Properties predicted by machine learning for real and hypothetical materials (not first-principles results)

With ML-r2SCAN+rVV10, we obtain for a CuZn (110) coating on ZnTiO₃ (0001) (remark: this method failed a lab check) a work of separation of 1.05 J/m².
With ML-r2SCAN+rVV10, we obtain for an Os (0001) coating on CaF₂ (111) (remark: this method failed a lab check) a work of separation of 0.53 J/m².